Estimates, from a fitted model

For each compound: ML-estimated Debye temperature Θ_D [K]; ML-estimated shear modulus [gigapascals]; ML-estimated formation enthalpy [eV/atom]
cubic Ni$_{3}$GeRh [No. 198]: 370 72 -0.30
Ta$_{5}$AlSn$_{2}$: 280 80 -0.22
Al$_{2}$Au$_{0.8}$Pt$_{0.2}$: 300 42.1 -0.49
Pt$_{0.3}$Ni$_{0.7}$: 350 81 -0.09
RhTaGe: 350 94 -0.61
Ti3SiSb0.04C1.96: 770 140 -0.91
LuPtPr: 170 23.7 -0.94
CdCo$_{3}$C: 420 86 0.08
LuIn$_{2}$Pd$_{5}$: 250 48.0 -0.75
TbMoAlTiSe: 290 55 -0.86
Sc$_{2}$Ni$_{3}$Se$_{2}$: 320 45.4 -0.95
NbAl: 450 82 -0.39
AlCsTe$_{2}$: 110 6.2 -1.01
CoPb2 [I4/mcm]: 180 31.7 0.16
RbEuSbS$_{3}$: 190 14.1 -1.37
TiCd$_{2}$Ge: 290 44.2 -0.26
Co2Sb3: 310 60 -0.16
HoB6: 610 83 -0.44
Al1.36Co0.64: 590 83 -0.41
Cd$_{2}$C: 290 44.3 0.58
CaCo$_{5}$Bi$_{3}$: 220 36.6 -0.08
CaHg3: 150 18.0 -0.43
CuTm2O4 (copper thulium oxide): 370 68 -3.06
Zr12Os3O12F2 [P21/c]: 420 89 -2.67